Estimates, from a fitted model

fwiw the ML-estimated melting point of O1 Pr2 S2 is 1990 kelvins
Just to confirm, the room-temperature ML-estimated melting temperature of the samarium gallium oxide SmGaO3 is 1735 K.
At room temperature, the gadolinium antimonide GdSb3 (#221) has an ML-estimated melting point of 1400 K.